Calculated results with some random noise added

Calculations on the carbon-germanium pair (C_N–Ge_Al) in AlN with approximate HSE06 yield a transition level above valence band (0/-2) of 5.1 eV.
With approximate HSE06, we obtain for the carbon-lanthanum pair (C_O–La_Hf) in monoclinic HfO2 (space group P21/c, no. 14) a transition level above valence band (-2/-3) of 3.93 eV.